Estimated by a model fitted to DFT

crystal; theory; remark; work per unit area to separate the interface into two free surfaces [J/m²]
Pm-3m TiTc(110) on top of P6422 TaSi2(10-10); ML-r2SCAN+rVV10; -; 4.2
Pnma Pd3B(001) on top of Fm-3m Al(100); ML-r2SCAN+rVV10; -; 3.3
F-43m AgI(110) on top of P-4m2 InGaSb2(112) [zincblende (110)]; ML-r2SCAN+rVV10; -; 0.7
P63/mmc Ti(10-10) on top of Pm-3m Ti3InN(100); ML-r2SCAN+rVV10; -; 4.2
F-43m ScPdSb(100) on Pm-3m CsBr(110); ML-r2SCAN+rVV10; -; 0.6
P63mc MoN(11-20) on top of P-6m2 WN(10-12); ML-r2SCAN+rVV10; -; 4
P63/mmc Er(0001) on I-42d ZnCN2(110); ML-r2SCAN+rVV10; this method failed a lab check: work of separation; 2
Fm-3m Co2FeAl(110) on top of Pm-3m Ni3Si(110); ML-r2SCAN+rVV10; -; 4.3
P-6m2 NbN(10-10) on top of I4/mcm Ta2Ni(110); ML-r2SCAN+rVV10; -; 4.6
P-6m2 MoC(11-20) on top of C2/m TiO(001); ML-r2SCAN+rVV10; -; 3.4
P4132 Mo3Al2C(100) on top of P42/mmc PtS(101); ML-r2SCAN+rVV10; this method failed a lab check: work of separation; 2.9
Pm-3m FeCo(110) on top of P6/mmm LaCu2(10-11); ML-r2SCAN+rVV10; -; 3
C2/c BiVO4(11-1) on top of P63/mmc WSe2(0001); ML-r2SCAN+rVV10; -; 0.3
I4/mcm Ta2Ni(101) on top of I41/amd Sn(110); ML-r2SCAN+rVV10; -; 3.1
Pm-3m FeCo(110) on top of F-43m CdTe(110); ML-r2SCAN+rVV10; this method failed a lab check: work of separation; 1.5
Pnma PtSi(100) on P63/mmc Ti2GaN(0001); ML-r2SCAN+rVV10; -; 4.4